Machine-learned estimates follow: all values approximate what the named method would give, and none is a calculation or measurement. Some random noise has been added.

With the estimated HSE06 functional, the pair binding energy (energy of the isolated neutral defects minus that of the neutral pair) for a complex of interstitial Zr and a single O atom replacing Si at nearest-neighbour separation in silicon works out to 2.67 eV.
With the estimated HSE06 functional, the total binding energy (fully separated minus clustered, neutral charge states throughout) for a cluster of two Se and one Al substituted next to a vacancy in silicon works out to 6.5 eV.
As for Ge (Fd-3m) with substitutional Hf on the Ge site sitting right next to the Co interstitial, the defect-pair binding energy (all species neutral, positive for attraction) with estimated HSE06 comes out at about 1.5 eV.
This section concerns the SeN3V complex in germanium, whose full dissociation energy (cost of separating the cluster into a vacancy and individual dopants, all neutral) in estimated HSE06 is 7.9 eV.
Checked the estimated HSE06 capture energy (drop in energy on adding one neutral interstitial to the neutral cluster) for interstitial Ta trapped by a vacancy decorated with four Se on adjacent substitutional sites in silicon and got 1.0 eV.
As for one Se atom in place of a host Si atom paired with Bi occupying one Si site at nearest-neighbour distance in SiGe, ordered as zinc blende (the real alloy is random), the neutral-pair binding energy with estimated HSE06 comes out at about 0.5 eV.
For a system consisting of a complex of the Pd interstitial and substitutional Zn on the Ge site at nearest-neighbour separation in germanium (remark: all defects neutral), the estimated HSE06 binding energy is 1.3 eV.
For reference, the estimated HSE06 binding energy (energy released when two neutral defects form a neutral pair) for SiGe, ordered as zinc blende (the real alloy is random) containing an interstitial Fe atom and a single Sn atom replacing Ge as nearest neighbours is 0.4 eV.
The neutral-state binding energy that estimated HSE06 assigns to a defect pair in Si with an interstitial Sc atom next to one Ge atom in place of a host Si atom is about 0.4 eV.
If you need the interstitial detachment energy (cost of moving the added interstitial far from the cluster, all species neutral) for the defect in germanium made by adding interstitial Fe to a vacancy with two In on neighbouring lattice sites, estimated HSE06 gives 2.03 eV.
For reference, the estimated HSE06 sequential binding energy (energy with which the preformed neutral cluster holds one further neutral interstitial) for the Zr_i defect attached to a single B3V defect in silicon is 4.79 eV.
The estimated HSE06 binding energy (separated minus paired, all defects neutral) for one Mg atom in place of a host Ge atom as a nearest neighbour of Ca occupying one Ge site in SiGe (F-43m) is 0.97 eV.
